# ML estimates

[ML-r2SCAN+rVV10 with HSE06 band edges] TiO2(112) [I41/amd] grown on KBr(100), lattice match 2: band offset VBM(TiO2) − VBM(KBr) = -1.46 eV
[ML-r2SCAN+rVV10 with HSE06 band edges] Al4C3(0001) grown on NaBr(100): band offset VBM(Al4C3) − VBM(NaBr) = 2.46 eV
[ML-r2SCAN+rVV10 with HSE06 band edges] I4/mcm TlInSe2(100) on P63/mmc Sc2O2S(0001): band offset VBM(TlInSe2) − VBM(Sc2O2S) = 0.31 eV
[ML-r2SCAN+rVV10 with HSE06 band edges] RbBr(100) grown on cubic C(100), lattice match 3: band offset VBM(RbBr) − VBM(C) = -0.12 eV
[ML-r2SCAN+rVV10 with HSE06 band edges] tetragonal GeO2(100) grown on CuGaS2(110): band offset VBM(GeO2) − VBM(CuGaS2) = -3.03 eV
[ML-r2SCAN+rVV10 with HSE06 band edges] CdSnP2(110) grown on MoSe2(0001), lattice match 2: band offset VBM(CdSnP2) − VBM(MoSe2) = -0.13 eV
[ML-r2SCAN+rVV10 with HSE06 band edges] LaAsTe(001) grown on BaAgSb(0001): band offset VBM(LaAsTe) − VBM(BaAgSb) = -0.80 eV
[ML-r2SCAN+rVV10 with HSE06 band edges] GeSe(001) grown on InAs(110): band offset VBM(GeSe) − VBM(InAs) = 0.16 eV
[ML-r2SCAN+rVV10 with HSE06 band edges] P-3m1 TiS2(0001) on Cm ScAl3N4(010) [wurtzite (11-20)]: band offset VBM(TiS2) − VBM(ScAl3N4) = 0.82 eV
[ML-r2SCAN+rVV10 with HSE06 band edges] YNbO4(010) grown on GaSb(110), lattice match 3: band offset VBM(YNbO4) − VBM(GaSb) = -4.07 eV
[ML-r2SCAN+rVV10 with HSE06 band edges] R-3m AgScO2(01-12) on Fd-3m La2Zr2O7(110): band offset VBM(AgScO2) − VBM(La2Zr2O7) = 1.06 eV
[ML-r2SCAN+rVV10 with HSE06 band edges] Cmc21 SrBi2Ta2O9(100) on F-43m CdTe(110): band offset VBM(SrBi2Ta2O9) − VBM(CdTe) = -2.48 eV
[ML-r2SCAN+rVV10 with HSE06 band edges] YNiBi(100) grown on SrHBr(001): band offset VBM(YNiBi) − VBM(SrHBr) = 3.92 eV
[ML-r2SCAN+rVV10 with HSE06 band edges] Cu2CdSnTe4(101) grown on Cu2ZnGeSe4(101): band offset VBM(Cu2CdSnTe4) − VBM(Cu2ZnGeSe4) = 0.25 eV
[ML-r2SCAN+rVV10 with HSE06 band edges] Ga2AsP(112) [zincblende (110)] grown on CoAl2O4(100): band offset VBM(Ga2AsP) − VBM(CoAl2O4) = 1.89 eV
[ML-r2SCAN+rVV10 with HSE06 band edges] LiBr(100) grown on ZrOS(110): band offset VBM(LiBr) − VBM(ZrOS) = -0.61 eV
[ML-r2SCAN+rVV10 with HSE06 band edges] BeS(110) grown on Te(10-10): band offset VBM(BeS) − VBM(Te) = -2.28 eV
[ML-r2SCAN+rVV10 with HSE06 band edges] cubic CdS(110) grown on La2Hf2O7(110): band offset VBM(CdS) − VBM(La2Hf2O7) = 1.14 eV
[ML-r2SCAN+rVV10 with HSE06 band edges] Lu2SiO5(20-1) grown on orthorhombic BiVO4(001): band offset VBM(Lu2SiO5) − VBM(BiVO4) = 0.07 eV
[ML-r2SCAN+rVV10 with HSE06 band edges] Ia-3 Mg3P2(110) on Pna21 MgSiN2(100): band offset VBM(Mg3P2) − VBM(MgSiN2) = 1.10 eV
[ML-r2SCAN+rVV10 with HSE06 band edges] cubic ZrO2(110) grown on MoSe2(0001): band offset VBM(ZrO2) − VBM(MoSe2) = -1.19 eV
[ML-r2SCAN+rVV10 with HSE06 band edges] PrScO3(101) grown on tetragonal GeO2(100) (remark: 4f levels left out): band offset VBM(PrScO3) − VBM(GeO2) = 0.93 eV
[ML-r2SCAN+rVV10 with HSE06 band edges] Li3P(0001) grown on Sb2Te2Se(0001): band offset VBM(Li3P) − VBM(Sb2Te2Se) = 0.28 eV
[ML-r2SCAN+rVV10 with HSE06 band edges] InI(001) grown on AlF3(11-20): band offset VBM(InI) − VBM(AlF3) = 7.04 eV
[ML-r2SCAN+rVV10 with HSE06 band edges] Rb2O(111) grown on Ge(111), lattice match 4: band offset VBM(Rb2O) − VBM(Ge) = -0.65 eV
[ML-r2SCAN+rVV10 with HSE06 band edges] Cmc21 Rb2S3(100) on Pbcn AlTaO4(010): band offset VBM(Rb2S3) − VBM(AlTaO4) = 2.28 eV
[ML-r2SCAN+rVV10 with HSE06 band edges] NaLuS2(0001) grown on hexagonal GaN(10-10): band offset VBM(NaLuS2) − VBM(GaN) = 1.19 eV
[ML-r2SCAN+rVV10 with HSE06 band edges] P63mc ZnS(10-10) on Pnma CaTiO3(100): band offset VBM(ZnS) − VBM(CaTiO3) = 1.98 eV
[ML-r2SCAN+rVV10 with HSE06 band edges] Fm-3m Mg2Si(111) on Pm-3m Ca3BiN(110): band offset VBM(Mg2Si) − VBM(Ca3BiN) = -0.27 eV
[ML-r2SCAN+rVV10 with HSE06 band edges] KLaO2(0001) grown on CaTiO3(001): band offset VBM(KLaO2) − VBM(CaTiO3) = 3.13 eV
[ML-r2SCAN+rVV10 with HSE06 band edges] hexagonal Si3N4(10-10) grown on CaCrO4(100): band offset VBM(Si3N4) − VBM(CaCrO4) = 2.01 eV
[ML-r2SCAN+rVV10 with HSE06 band edges] Sb2TeSe2(0001) grown on Ba3TiS5(001): band offset VBM(Sb2TeSe2) − VBM(Ba3TiS5) = 0.00 eV